A fitted model's guesses for possibly hypothetical materials:

Os3Ir/a-ZrO2 stack / ML-r²SCAN (remark: a learned potential made the glass) / unrelaxed Wad: 2.26 J m⁻²
Lu3In/a-ZrO2 stack / ML-r²SCAN (remark: a learned potential made the glass) / unrelaxed Wad: 4.36 J m⁻²
W3Tl/a-ZrO2 stack / ML-r²SCAN (remark: a learned potential made the glass) / unrelaxed Wad: 0.87 J m⁻²
crystalline Zr/a-Al2O3 stack / ML-r²SCAN (remark: a learned potential made the glass) / unrelaxed Wad: 3.96 J m⁻²
ZrMg/a-SiO2 stack / ML-r²SCAN (remark: a learned potential made the glass) / unrelaxed Wad: 1.43 J m⁻²
In3Pt on amorphous HfSiO4 / ML-r²SCAN (remark: a learned potential made the glass) / unrelaxed Wad: 0.31 J m⁻²
Zr3Co/a-ZrO2 stack / ML-r²SCAN (remark: a learned potential made the glass) / unrelaxed Wad: 3.92 J m⁻²
CdLu on amorphous HfO2 / ML-r²SCAN (remark: a learned potential made the glass) / unrelaxed Wad: 3.16 J m⁻²
Tl3W/a-HfO2 stack / ML-r²SCAN (remark: a learned potential made the glass) / unrelaxed Wad: 0.44 J m⁻²
crystalline IrWC2/a-ZrO2 stack / ML-r²SCAN (remark: a learned potential made the glass) / unrelaxed Wad: 1.74 J m⁻²
Ca3Ru/a-HfO2 stack, interfacial oxygen 4.5 nm⁻² / ML-r²SCAN (remark: a learned potential made the glass) / unrelaxed Wad: 3.02 J m⁻²
BiV/a-Al2O3 stack / ML-r²SCAN (remark: a learned potential made the glass) / unrelaxed Wad: 0.17 J m⁻²
largely disordered PtY/a-Al2O3 stack / ML-r²SCAN (remark: a learned potential made the glass) / unrelaxed Wad: 3.61 J m⁻²
crystalline Hf3V/a-Al2O3 stack / ML-r²SCAN (remark: a learned potential made the glass) / unrelaxed Wad: 4.21 J m⁻²
FeIr/a-HfO2 stack, interfacial oxygen 7 nm⁻² / ML-r²SCAN (remark: a learned potential made the glass) / unrelaxed Wad: 2.32 J m⁻²
Ba3Ti on amorphous HfO2 / ML-r²SCAN (remark: a learned potential made the glass) / unrelaxed Wad: 2.66 J m⁻²